Calculated results with some random noise added

formula  symmetry  system  theory  binding energy (positive if they attract) (between neutral defects) [eV]
beta-gallium sesquioxide  C2/m  Hf(Ga)–In(Ga)  approximate HSE06 hybrid DFT  0.22